ML estimates for known or invented materials (not simulated directly)

Crystal & Space group & Case & Method & Remark & Result \\
\hline
KCr₃O₅ & C2/m, #12 & neutral missing O atom, O-rich conditions & ML-r2SCAN+U & - & E_f 5.4 eV \\
WO₃-Al₂O₃ glass (molar ratio 71.8:28.2) & - & - & ML-r2SCAN+rVV10 & a learned potential made the glass & modulus of elasticity in tension 52 GPa \\
Ba₃HfSe₅ & C2/c, #15 & - & ML-HSE06 & - & estimated electronic band gap 2.0 eV \\
SbNiSi(210) slab & Pnma, #62 & - & ML-RPBE & - & adsorption energy of atomic carbon at the GGA-RPBE level 3.4 eV \\
Y₆V₂Bi₉Te₇Se₃ & Cc, #9 & - & ML-r2SCAN+rVV10 & - & estimated electronic band gap 0.0 eV \\
CoRu gate on HfO₂ & - & - & ML-r2SCAN & a learned potential made the glass; this method failed a lab check & WF_eff 4.4 eV \\
SiO₂-Al₂O₃-Li₂O-B₂O₃ glass (molar ratio 70.1:14.9:9.7:5.2) & - & - & ML-r2SCAN+rVV10 & a learned potential made the glass & modulus of elasticity in tension 70 GPa \\
monoclinic NbSb₂(20-1)/antiperovskite K₃AuO(100) & - & - & ML-r2SCAN+rVV10 with HSE06 band edges & this method failed a lab check & Schottky barrier to the conduction band 0.5 eV \\
Ta₂MnFe₃(11-20) slab & P6₃/mmc, #194 & - & ML-r2SCAN & - & work function Φ 4.2 eV \\
Nb₃V₈Al(11-21) slab & P3m1, #156 & - & ML-r2SCAN & - & surface energy per unit area 2.6 J/m^2 \\
LaYSc₉MoO₁₈ & P2₁, #4 & - & ML-r2SCAN & - & bulk modulus B 175 GPa \\
ScPt on diamond(110) & - & - & ML-r2SCAN with HSE06 band edges & this method failed a lab check & Schottky barrier to the conduction band 4.4 eV \\